Calculated results with some random noise added

Q: What does approximate HSE06 give for Li at an interstitial site adjacent to a single Al atom replacing Hf in monoclinic HfO2 in P21/c?
A: The binding energy (positive if they attract) (Al_Hf(0) + Li_i(+1) → Al_Hf–Li_i(+1)) is 1.11 eV.